## ordered ZnTe0.6Se0.4 [C2], point defect Vac_Se
ML-DD-RSH-CAM results
remark: further charges may be stable
(0/-) CTL above the VBM: 2.0 eV